Machine-learning estimates, not calculations

Nb4O5(100) on NiF2(110) by surrogate r2SCAN+rVV10 (remark: this method failed a lab check: work of separation) → work of separation 1.46 J/m²
CoPt(101) on Tl(10-11) by surrogate r2SCAN+rVV10 → work of separation 2.17 J/m²
Ti5Se4(110) on ScTe(10-11) by surrogate r2SCAN+rVV10 → work of separation 0.93 J/m²
Fm-3m HfB12(110) on Fd-3m Bi2Ru2O7(110) by surrogate r2SCAN+rVV10 → work of separation 3.41 J/m²
P4/nmm ZrSiS(001) on Fd-3m YNi2(111) by surrogate r2SCAN+rVV10 → work of separation 2.19 J/m²
Mg(0001) on Ta-ended Ta2AlC(0001) (211 MAX structure) by surrogate r2SCAN+rVV10 (remark: this method has passed no lab check, and failed one on pairs that react) → work of separation 3.15 J/m²
TiTc(100) on LaCu2(10-11) by surrogate r2SCAN+rVV10 → work of separation 3.14 J/m²
C2/m CoGe(110) on Pnnm RuSb2(010) by surrogate r2SCAN+rVV10 (remark: this method failed a lab check: work of separation) → work of separation 2.51 J/m²